| crystal | space group | system | functional | remark | result |
|---|---|---|---|---|---|
| Fm-3m Au(111) on P-62m CaAgAs(10-10) | - | - | ML-r2SCAN+rVV10 with HSE06 band edges | this method failed a lab check | n-type Schottky barrier 0.18 eV |
| BaPdCuGe₂ | P2/m | - | ML-DFT (r2SCAN) | - | plasma frequency 4.37 eV |
| NaMg4As3 | R-3m | - | ML-r2SCAN+rVV10 | - | lattice contribution to the thermal conductivity at room temperature (directional average, single isotope per element, r2SCAN + BTE) 2.13 W/m-K |
| K0.5Ag0.5NbO3/CaZr0.75Ti0.25O3 on KTaO3(001) | - | - | an ML model of a dielectric-dependent hybrid+SOC | this method failed a lab check | valence-band edge of the first layer above that of the second layer 0.69 eV |
| V₄Cu₃Al | I4/mmm | - | ML-DFT (r2SCAN) | - | modulus of rigidity (G) 59 GPa |
| P-4m2 InGaSb2(100) [zincblende (110)] on Pnma NiSi(001) | - | - | ML-r2SCAN+rVV10 | this method failed a lab check | work of separation 1.52 J m-2 |
| potassium (110)/corundum-structured alumina (0001) | - | - | ML-r2SCAN+rVV10 | this method failed a lab check | work of separation 0.93 J m-2 |
| (Ta,Sn)Ox-inserted amorphous SiO₂/HfO₂ (inserted cations: 75% Ta, 25% Sn) | - | - | ML-DFT (r2SCAN) | a learned potential made the glass; this method failed a lab check; the HfO2 is largely crystalline | threshold voltage shift -0.218 V |
| SrHfN₂ | R3̄m | point defect Hᵢ | ML-r2SCAN with HSE06 band edges | further charges may be stable | (0/1+) CTL above the VBM 1.18 eV |
| Nb₃Ga in contact with silicon (100), with La segregated at the interface | - | - | ML-r2SCAN with HSE06 band edges | this method failed a lab check | n-type Schottky barrier 0.25 eV |
| In0.6875Al0.0625Ga0.25P0.625Sb0.375/In0.75Al0.25As0.6875P0.3125 on InP(001) | - | - | ML-HSE06+SOC | this method failed a lab check | valence-band edge of the first layer above that of the second layer 0.49 eV |
| Al₄₀.₇Sc₂.₁O₄₂.₉N₁₄.₃ glass | - | - | ML-DFT (r2SCAN) | a learned potential made the glass | ΔEf -2.61 eV/atom |
| Ni₁₂Pt₂Si₇ | P6̄ | - | ML-DFT (r2SCAN) | - | predicted energy gap 0.00 eV |
| magnesium selenite (MgSeO₃) | Pnma | point defect N(O) | ML-r2SCAN with HSE06 band edges | further charges may be stable | acceptor ionization energy (1-/0) 2.18 eV |
| AgCuCdGeSe₄ | I4̄ | point defect Cr(Cu), in the growth regime where the defect forms most readily | ML-r2SCAN+rVV10 with HSE06 band edges | further charges may be stable | formation energy for EF in the middle of the band gap 1.35 eV |
| Hf₂₆.₃Si₅.₃W₁.₃O₆₇.₁ glass | - | - | ML-r2SCAN+rVV10 | a learned potential made the glass | energy of formation -3.51 eV/atom |
| Be₂TiSiSb₄ | P4̄2₁m | point defect Sc(Ti), in the growth regime where the defect forms most readily | ML-r2SCAN with HSE06 band edges | further charges may be stable | formation energy for EF in the middle of the band gap 0.98 eV |
| Rb₂CeYS₄ | P2/m | - | ML-r2SCAN+rVV10 | - | modulus of rigidity (G) 27.4 GPa |
| Rb₃ZnH₅ | I4/mcm | point defect In(Zn) | ML-DD-RSH-CAM | further charges may be stable | (0/1+) CTL above the VBM 4.14 eV |
| niobium-tellurium-selenium glass (26 at.% Nb, 30 at.% Te and 44 at.% Se) | - | - | ML-DFT (r2SCAN) | a learned potential made the glass | static dielectric constant 19.8 |
| LaIr2 on Si(111) | - | - | ML-r2SCAN with HSE06 band edges | this method failed a lab check | n-type Schottky barrier 0.58 eV |
| FrAc₂Sb₂Te₂AsS₃ | P1̄ | - | ML-DFT (r2SCAN) | - | enthalpy of formation -1.29 eV/atom |
| zinc (0001)/zinc metatitanate (0001) | - | - | ML-r2SCAN+rVV10 | this method failed a lab check | work of separation 0.81 J m-2 |
| Sr₈Ca₄Nb₆O₂₇ | Pc | - | ML-DFT (r2SCAN) | - | modulus of rigidity (G) 64 GPa |
| thallium magnesium chloride (TlMgCl₃) | P6₃/mmc | - | ML-r2SCAN+U+rVV10 | without LO-TO splitting | highest optical phonon frequency at Γ 367 cm⁻¹ |
| AlSCl | P3̄m1 | - | ML-DFT (r2SCAN) | - | bulk elastic modulus 19.4 GPa |
| amorphous Ge15Sb8Ga11Se66 | - | - | ML-r2SCAN+D3 | a learned potential made the glass | predicted electronic band gap ignoring tail states 1.68 eV |
| Be₂YO₂N | R3m | (011̄8)-oriented surface | ML-DFT (r2SCAN) | - | surface energy σ 1.08 J m-2 |
| Ba2Ir3GaSb4 | P-4m2 | - | ML-r2SCAN+rVV10 | - | modulus of rigidity (G) 35.7 GPa |
| Ta₂₇.₉Si₃.₄O₅₂.₉N₁₅.₈ glass | - | - | ML-r2SCAN+rVV10 | a learned potential made the glass | elastic modulus 113 GPa |
| zirconium (0001)/single-layer gallium selenide contact | - | - | ML-r2SCAN+rVV10 | - | unrelaxed work of separation W_sep 4.58 J m-2 |
| Cs₂CuVSe₄ | C2 | - | ML-DFT (r2SCAN) | - | ion-clamped dielectric constant (r²SCAN) 5.10 |